Properties predicted by machine learning (not simulated directly).

formula	symmetry	method	400–700 nm absorption cross section per volume of a sphere in water in the small-particle limit [μm²/μm³]
PtAgGa₂	Cmcm, #63	ML-r²SCAN	17